Machine-learning estimates, not calculations

Calculations on Y migration by the vacancy mechanism in CaF2 [Fm-3m] (fluorite-type, on Ca's site, paired with a vacancy of Ca, charge -1) with ML-HSE06 yield a migration barrier of 2.68 eV.
With ML-predicted HSE06, we obtain for Co diffusing interstitially in rhombohedral LiTaO3 (charge state +3) a migration barrier of 2.26 eV.
With estimated r²SCAN, we obtain for diffusion of Te-site F via Te vacancies in zinc-blende ZnTe (charge state +2) a migration barrier of 1.71 eV.
With estimated HSE06, we obtain for Ta diffusing interstitially in rhombohedral YOF (charge state +3) a migration barrier of 1.75 eV.
Calculations on N diffusing interstitially in polar orthorhombic HfO2 (charge state +3) with ML-estimated r²SCAN yield a migration barrier of 0.94 eV.
Calculations on Al migration by the interstitial mechanism in Si3N4 [P63/m] (β-phase, charge -1) with ML-r²SCAN yield a migration barrier of 0.49 eV.
With surrogate r²SCAN, we obtain for Cr migration by the interstitial mechanism in C [Fd-3m] (diamond-cubic, charge 0) a migration barrier of 2.65 eV.
Calculations on F diffusing interstitially in tetragonal SrTiO3 (charge state -1) with ML-estimated HSE06 yield a migration barrier of 0.9 eV.
Calculations on W migration by the interstitial mechanism in TiO2 [P42/mnm] (rutile, charge +2) with ML-HSE06 yield a migration barrier of 1.66 eV.
Calculations on C diffusing interstitially in rutile GeO2 (charge state +2) with estimated r²SCAN yield a migration barrier of 1.53 eV.
With ML-estimated HSE06, we obtain for Pt diffusing interstitially in rutile SnO2 (charge state 0) a migration barrier of 0.84 eV.
Calculations on Sb diffusing interstitially in orthorhombic YF3 (charge state -1) with surrogate HSE06 yield a migration barrier of 0.56 eV.
Calculations on Ge diffusing interstitially in rhombohedral LaAlO3 (charge state +4) with estimated r²SCAN yield a migration barrier of 1.78 eV.
Calculations on Zr migration by the vacancy mechanism in SiC [F-43m] (3C, on C's site, paired with a vacancy of C, charge +1) with ML-estimated r²SCAN yield a migration barrier of 6.02 eV.
Calculations on diffusion of Pt-site Ga via Pt vacancies in fcc Pt with estimated r²SCAN yield a migration barrier of 1.04 eV.
Calculations on Co diffusing interstitially in tetragonal SnO (charge state +3) with ML-HSE06 yield a migration barrier of 1.05 eV.